Machine-learning estimates, not calculations

Within estimated HSE, a P antisite on the In site adjacent to an interstitial C atom in zincblende InP is found to have a binding energy E<sub>b</sub> (Fermi level at the valence band maximum, isolated defects minus complex) of 0.3 eV.

An interstitial Cl atom adjacent to an interstitial Cu atom in diamond (C) was studied in ML-HSE, where its binding energy E<sub>b</sub> ((Cl<sub>i</sub>-Cu<sub>i</sub>)<sup>0</sup> from Cl<sub>i</sub><sup>0</sup> + Cu<sub>i</sub><sup>0</sup>, isolated defects minus complex) equals 2.4 eV.

A Na dopant on a Hf site adjacent to a Te dopant on an O site in monoclinic HfO<sub>2</sub> was studied in ML-HSE, where its binding energy E<sub>b</sub> (neutral defects, isolated defects minus complex) equals 4.81 eV.

Within estimated HSE, a P dopant on a Zr site adjacent to a Zr self-interstitial in ordered Hf<sub>0.5</sub>Zr<sub>0.5</sub>O<sub>2</sub> [Pc, monoclinic] (atomically ordered alloy) is found to have a binding energy E<sub>b</sub> (neutral defects, isolated defects minus complex) of 3.17 eV.

Within ML-estimated HSE, an As dopant on an O site adjacent to an As dopant on a Si site in low quartz (O<sub>2</sub>Si) is found to have a binding energy E<sub>b</sub> ((As<sub>O</sub>-As<sub>Si</sub>)<sup>3+</sup> from As<sub>O</sub><sup>2+</sup> + As<sub>Si</sub><sup>+</sup>, isolated defects minus complex) of 0.2 eV.

Fe<sub>i</sub> diffusion in wurtzite AlN (1+ charge state) was studied in estimated HSE, where its migration barrier equals 1.25 eV.

Within estimated HSE, Cd migration by the interstitial mechanism in In2O3 [Ia-3] (bixbyite, charge +2) is found to have a migration barrier of 0.75 eV.

In on Sn's site next to Mg on Sn's site in alpha-SnO [P4/nmm] was studied in ML-HSE, where its binding energy E<sub>b</sub> (Fermi level in the middle of the gap, isolated defects minus complex) equals 0.08 eV.

Within ML-HSE, a Be dopant on a C site adjacent to a S dopant on a C site in zincblende CSi is found to have a binding energy E<sub>b</sub> (Fermi level at the valence band maximum, isolated defects minus complex) of 0.09 eV.

C migration by the vacancy mechanism in Ga2O3 [C2/m] (β-phase, on Ga's site, paired with a vacancy of Ga, charge -2) was studied in ML-HSE, where its migration barrier equals 2.79 eV.

Zr-vacancy-assisted migration of Zr-site Cu in monoclinic O<sub>2</sub>Zr (6- charge state) was studied in ML-r²SCAN, where its migration barrier equals 2.28 eV.

Within ML-HSE, an As dopant on an O site adjacent to a F dopant on an O site in GaInO<sub>4</sub>Zn [P2/m, monoclinic] (atomically ordered alloy) is found to have a binding energy E<sub>b</sub> (Fermi level in the middle of the gap, isolated defects minus complex) of -0.02 eV.

Within ML-HSE, a Ca dopant on a Zn site adjacent to a Zn vacancy in zincblende SeZn is found to have a binding energy E<sub>b</sub> (neutral defects, isolated defects minus complex) of 0.44 eV.

Within surrogate HSE, a Ti dopant on a B site adjacent to a W dopant on a B site in c-BN is found to have a binding energy E<sub>b</sub> (neutral defects, isolated defects minus complex) of 1.58 eV.

A Nb dopant on an Al site adjacent to an interstitial Cl atom in theta-Al<sub>2</sub>O<sub>3</sub> was studied in ML-estimated HSE (remark: shallow levels aren't counted), where its charge-state transition level (2+/+) under the CBM equals 4.21 eV.

Within surrogate HSE, Ta migration by the vacancy mechanism in BAs [F-43m] (zinc-blende, on B's site, paired with a vacancy of B, charge -3) is found to have a migration barrier of 3.8 eV.